Estimates for ideal, clean interfaces

surrogate r2SCAN+rVV10 gives MoO2(001) [P42/mnm] grown on Si3Ge(110) [P-4m2] [diamond structure (100)] (remark: this method failed a lab check: work of separation) a work of interfacial separation of 1.8 J m-2.

surrogate r2SCAN+rVV10 predicts that Pt3Si(110) [C2/m] grown on Ti3Al(10-10) [P63/mmc] has a work of interfacial separation of 5.1 J m-2.

surrogate r2SCAN+rVV10 gives Re(0001) [P63/mmc] grown on Nb2AlC(0001) [P63/mmc] a work of interfacial separation of 5.5 J m-2.

surrogate r2SCAN+rVV10 predicts that Pm-3m HoTl(110) on Fddd Sc2Te3(001) (remark: this method failed a lab check: work of separation) has a work of interfacial separation of 1.1 J m-2.

surrogate r2SCAN+rVV10 predicts that I-42m Cu2CdGeTe4(103) on P42/nmc ZrO2(101) has a work of interfacial separation of 0.5 J m-2.

surrogate r2SCAN+rVV10 gives BaAg2(011) [Imma] grown on Ho2O2Se(01-11) [P-3m1] (remark: this method failed a lab check: work of separation) a work of interfacial separation of 1 J m-2.

surrogate r2SCAN+rVV10 predicts that P63mc CdS(11-20) on R-3m SrZrN2(10-14) has a work of interfacial separation of 0.8 J m-2.

surrogate r2SCAN+rVV10 predicts that Fm-3m Pt(111) on P-31c Ti3O(0001) has a work of interfacial separation of 6.6 J m-2.

surrogate r2SCAN+rVV10 predicts that PaN(100) [Fm-3m] grown on Ni(110) [Fm-3m] has a work of interfacial separation of 4.2 J m-2.

surrogate r2SCAN+rVV10 gives MgB2(10-10) [P6/mmm] grown on TeO2(100) [P41212] (remark: this method failed a lab check: work of separation) a work of interfacial separation of 1.9 J m-2.

surrogate r2SCAN+rVV10 gives R-3m Ti8C5(01-12) on Cmcm ScGe2(010) a work of interfacial separation of 2.8 J m-2.

surrogate r2SCAN+rVV10 predicts that ZnPdF6(01-12) [R-3] grown on Sr3V2O8(0001) [R-3m] has a work of interfacial separation of 0.7 J m-2.

surrogate r2SCAN+rVV10 predicts that Li(100) [Im-3m] grown on ThOS(001) [P4/nmm] (remark: this method failed a lab check: work of separation) has a work of interfacial separation of 1 J m-2.

surrogate r2SCAN+rVV10 gives Ni3Si(100) [Pm-3m] grown on Ti5Si4(101) [P41212] a work of interfacial separation of 4.9 J m-2.

surrogate r2SCAN+rVV10 gives ScCl3(0001) [R-3] grown on ZrO2(101) [P42/nmc] a work of interfacial separation of 0.3 J m-2.

surrogate r2SCAN+rVV10 gives LaGa2(0001) [P6/mmm] grown on MoB(001) [I41/amd] a work of interfacial separation of 2.9 J m-2.

surrogate r2SCAN+rVV10 predicts that Pm(0001) [P63/mmc] grown on ThN(100) [Fm-3m] has a work of interfacial separation of 2 J m-2.

surrogate r2SCAN+rVV10 gives FeNi3(111) [Pm-3m] grown on CaMg2Bi2(0001) [P-3m1] (remark: this method failed a lab check: work of separation) a work of interfacial separation of 1.8 J m-2.

surrogate r2SCAN+rVV10 gives Ti(0001) [P63/mmc] grown on AlP(111)B [F-43m] (remark: this method failed a lab check: work of separation) a work of interfacial separation of 3.7 J m-2.

surrogate r2SCAN+rVV10 gives R-3m CdCl2(0001) on P21/m PbTi3O7(001) a work of interfacial separation of 0.4 J m-2.

surrogate r2SCAN+rVV10 predicts that LiB3O5(100) [Pna21] grown on Li2Se(110) [Fm-3m] has a work of interfacial separation of 0.7 J m-2.

surrogate r2SCAN+rVV10 gives Pnma HfSi(001) on P42/mnm GeO2(100) (remark: this method failed a lab check: work of separation) a work of interfacial separation of 1.5 J m-2.

surrogate r2SCAN+rVV10 gives Ga(100) [Cmce] grown on HoHg(111) [Pm-3m] a work of interfacial separation of 2.2 J m-2.

surrogate r2SCAN+rVV10 gives Pnma Cr3C2(101) on I4/mmm KrF2(112) (remark: this method failed a lab check: work of separation) a work of interfacial separation of 4 J m-2.

surrogate r2SCAN+rVV10 predicts that FeP2(101) [Pnnm] grown on OsP2(101) [Pnnm] has a work of interfacial separation of 3.9 J m-2.

surrogate r2SCAN+rVV10 predicts that Al(111) [Fm-3m] grown on KSmS2(10-14) [R-3m] (remark: this method failed a lab check: work of separation) has a work of interfacial separation of 0.7 J m-2.

surrogate r2SCAN+rVV10 predicts that P63/mmc ZrNi3(0001) on Fd-3m NdPt2(111) has a work of interfacial separation of 3.7 J m-2.

surrogate r2SCAN+rVV10 gives Hf(10-10) [P63/mmc] grown on SrCaGe(001) [Pnma] (remark: this method failed a lab check: work of separation) a work of interfacial separation of 1.7 J m-2.

surrogate r2SCAN+rVV10 predicts that P63mc Ru7B3(0001) on P-3m1 CaO2H2(0001) (remark: this method failed a lab check: work of separation) has a work of interfacial separation of 0.9 J m-2.

surrogate r2SCAN+rVV10 predicts that P63/mmc Ti2AlC(0001) on Pmmn RuB2(100) has a work of interfacial separation of 4.9 J m-2.

surrogate r2SCAN+rVV10 predicts that Fm-3m CaO(100) on P63/mmc BaNiO3(11-20) has a work of interfacial separation of 0.8 J m-2.

surrogate r2SCAN+rVV10 predicts that Al2O3(100) [C2/m] grown on Rb2Se3(010) [Cmc21] has a work of interfacial separation of 0.4 J m-2.